Machine-learning estimates, not calculations

According to ML-estimated HSE06, an extra Na atom between lattice sites as a nearest neighbour of a single Sr atom replacing Si in α-quartz SiO2 (remark: shallow levels aren't counted) has a 0/-1 ionization level above the VBM of 2.37 eV.
At the ML-HSE06 level, the Te_As-Li_i pair in cubic GaAs shows a binding energy (positive if they attract) (between neutral defects) of -0.34 eV.
According to ML-HSE06, interstitial S diffusion in CaF2 (Fm-3m) (fluorite-type, charge +2) has a hopping barrier for long-range diffusion of 1.4 eV.
At the ML-estimated HSE06 level, an interstitial Mn atom and Mo at a site normally held by In side by side in bixbyite In2O3 shows a binding energy (positive if they attract) (Mo_In(+3) + Mn_i(+2) → Mo_In–Mn_i(+5)) of -2.01 eV.
According to ML-predicted HSE06, the nearest-neighbour configuration of substitutional Al on the Zr site and one Mn atom in place of a host Hf atom in HfZrO4 (Pc) (an ordered alloy) (remark: shallow levels aren't counted) has a ε(+1/0) above the valence band maximum of 0.89 eV.
According to ML-predicted HSE06, a tin atom occupying a gallium site paired with a copper interstitial in wurtzite GaN (remark: shallow levels aren't counted) has a thermodynamic charge transition level (+2/0) from the valence band of 2.52 eV.
According to ML-predicted HSE06, the nearest-neighbour configuration of an interstitial C atom and the Fe_i defect in bixbyite Y2O3 has a complex binding energy for total charge +6 of -1.86 eV.
According to surrogate HSE06, boron replacing a silicon atom next to a potassium interstitial in sinoite (Si2N2O) has an equilibrium binding energy at the conduction band's bottom of -0.29 eV.
According to estimated HSE06, the nearest-neighbour pair of Y at a site normally held by Cd and Ti substituting for Cd in zinc-blende CdTe (F-43m) has a binding energy (attraction positive) for Ti_Cd(+2) + Y_Cd(+1) → Ti_Cd–Y_Cd(+3) of -0.49 eV.
According to ML-HSE06, the first-neighbour pair formed by a single Zn atom replacing In and one Sc atom in place of a host In atom in InGaZnO4 (P2/m) (an ordered alloy) (remark: shallow levels aren't counted) has a ε(+1/0) measured down from the conduction band edge of 2.81 eV.
According to ML-predicted HSE06, Ag substituting for Si paired with Al in place of one Si atom in 4H-SiC (remark: shallow levels aren't counted) has a position of the -2/-3 level above the VBM of 2.03 eV.
According to estimated HSE06, the Ag_Ge-H_i complex in rutile GeO2 (P42/mnm) (remark: shallow levels aren't counted) has a ε(+1/0) referenced to the valence band edge of 0.53 eV.
According to surrogate HSE06, the nearest-neighbour pair of the Ni_i defect and Cd on the Al sublattice in wurtzite AlN has a neutral binding energy of 2.62 eV.
At the ML-HSE06 level, substitutional Lu on the Mg site in the first coordination shell of the Be interstitial in rock-salt MgO (remark: shallow levels aren't counted) shows a 0/-1 level relative to the VBM of 6.5 eV.
At the surrogate HSE06 level, substitutional platinum on the silicon sublattice next to interstitial nickel in silicon shows a binding energy in the neutral charge state of 0.53 eV.
According to ML-r2SCAN, Hf migration by the interstitial mechanism in Al2O3 (C2/m) (θ-phase, charge 0) has a migration energy of 1.12 eV.